Machine-learning estimates, not calculations

## Fm-3m Th(111) on P6/mmm HfB2(10-11)
surrogate r2SCAN+rVV10 results
work of separation W_sep: 3.1 J/m²

## hexagonal C (0001) grown on tetragonal Mn2Au (001)
surrogate r2SCAN+rVV10 results
work of separation W_sep: 0.6 J/m²

## cubic Pd (111) grown on cubic Na2S (111)
surrogate r2SCAN+rVV10 results
remark: this method failed a lab check: work of separation
work of separation W_sep: 0.8 J/m²

## hexagonal NbN (10-10) grown on hexagonal Mg (0001)
surrogate r2SCAN+rVV10 results
work of separation W_sep: 1.9 J/m²